K4Li3Tl2Cd3Cl15 [P21/c] by ML-HSE06 hybrid DFT -> estimated VBM–CBM gap 4.7 eV
HfO2 [P21/c], La on Hf's site by ML-r2SCAN meta-GGA (remark: further charges may be stable) -> transition level ε(0/−1) measured from the VBM 0.7 eV
Pr2Nd6Cu3BiTe13 [R-3m] by ML-r2SCAN meta-GGA -> shear modulus μ 21 GPa
Nb2CoSi2 [Immm], (112)-oriented surface by ML-r2SCAN meta-GGA -> NH3 adsorption energy using the regularized-restored SCAN (r²SCAN) functional -1.3 eV
CdAlSbS [Pna21], (100)-oriented surface, from the bulk band edges by ML-HSE06 hybrid DFT -> VBM depth below vacuum 5.5 eV
Ra2H2Te [P21] by ML-HSE06 hybrid DFT -> estimated VBM–CBM gap 3.0 eV
MnScAlO4 [R3m] by ML-r²SCAN+U and HSE06 -> εs 13
SrO [Fm-3m], Ti_O by ML-HSE06 hybrid DFT (remark: further charges may be stable) -> transition level ε(+1/0) measured from the VBM 3.2 eV
CaAuGa3 [I4mm], (100)-oriented surface by ML-r2SCAN meta-GGA -> work function Φ 4.0 eV
4H-SiC (000-1)/potassium interface by ML-r²SCAN with HSE06 band edges (remark: this method failed a lab check) -> n-type barrier height 3.1 eV
InAs [F-43m], V_In, in the growth that favours it most by ML-r²SCAN+rVV10 with HSE06 band edges (remark: further charges may be stable) -> formation energy ΔEf with the Fermi level at the center of the bandgap 2.3 eV
IrPd5Ni6 [P-3] by ML-r2SCAN meta-GGA -> plasma frequency ωp 4.6 eV
ZnCo5 [P-62m] by ML-r2SCAN meta-GGA -> E_f 0.1 eV atom⁻¹
LiMg2AlTe4 [I-42m] by ML-r2SCAN meta-GGA -> optical permittivity ε_opt 5.3
NaNi3Ga2 [P6/mmm] by ML-r2SCAN meta-GGA -> bulk modulus B 112 GPa
Sc5Ga2Mo2As6 [Pmma] by ML-r2SCAN meta-GGA -> E_f -1.0 eV atom⁻¹